Crystal & Space group & Case & Method & Remark & Result \\
\hline
In$_{0.75}$Al$_{0.25}$As$_{0.3125}$P$_{0.125}$Sb$_{0.5625}$/In$_{0.5}$Al$_{0.5}$As$_{0.875}$Sb$_{0.125}$, (110) orientation, at the in-plane lattice constant of Zn$_{0.3125}$Mg$_{0.6875}$Te & - & - & ML-HSE06 + spin-orbit coupling & this method failed a lab check & conduction band step from the first layer to the second layer -0.2 eV \\
CuInS2 & Pna21 & In on S's site & ML-r²SCAN with HSE06 band edges & further charges may be stable & (+1/0) thermodynamic transition level above the valence band edge 1.1 eV \\
NiAl(110) contact to single-layer Bi$_{2}$Se$_{3}$ & - & - & ML-r²SCAN+rVV10 with HSE06 band edges & this method failed a lab check & electron barrier height -0.7 eV \\
As1 Li4 Sb3 Sr1 Tl2 & I-42d, tetragonal & - & ML-r2SCAN & - & formation energy -0.6 eV per atom \\
IrO$_{2}$(110) contact to single-layer ZrS$_{2}$ & - & - & ML-r²SCAN+rVV10 & - & energy per unit area to separate the interface into unrelaxed slabs 0.4 J m-2 \\
CdGeN2 & I-42d & (102) surface, from the bulk band edges & ML-r2SCAN & - & E$_{vac}$ − E$_{VBM}$ 6.0 eV \\
BaLa2Mo3 & P-3m1 & - & ML-r2SCAN & - & shear elastic modulus 14 GPa \\
Al4 C6 Zr3 & R-3m, rhombohedral & - & ML-PBEsol & - & formation energy -0.5 eV per atom \\
P63/mmc Hf(0001) on Pmmn CuTe(001) & - & - & ML-r²SCAN+rVV10 & this method failed a lab check & work of separation W$_{sep}$ 2.1 J m-2 \\
Ba1 Cu2 Ge1 S4 & P3$_{1}$21, trigonal & Nd replacing Cu, under the most favorable growth conditions for the defect & ML-r²SCAN with HSE06 band edges & further charges may be stable & formation energy for E$_{F}$ in the middle of the band gap 3.1 eV \\
Ba4 Cu1 Zn1 & P4/mmm, tetragonal & - & ML-r2SCAN & - & estimated electronic band gap 0.0 eV \\
amorphous N45K38Zr13Sr4 oxide & - & - & ML-r²SCAN+rVV10 & a learned potential made the glass & modulus of elasticity in tension 31 GPa \\
Mg1 O6 V2(110) surface & P-1, triclinic & - & ML-r²SCAN+U & - & E$_{vac}$ − E$_{VBM}$ 8.6 eV \\
Mn1 Ti4 Zr1(001) surface & Pmmn, orthorhombic & - & an ML model of the study of adsorption in HSE06+D4 (starting from r²SCAN's structures) & - & energy of adsorption of nitrogen from D4-corrected HSE06 -3.8 eV \\
Cs1 Ge1 P3 Si1 Sn1 & Cmc2$_{1}$, orthorhombic & - & ML-r²SCAN+rVV10 & - & shear elastic modulus 17 GPa \\
PdSn$_{3}$/ZnS(110) metal-semiconductor junction & - & - & ML-r2SCAN & - & interface energy 0.7 J m-2 \\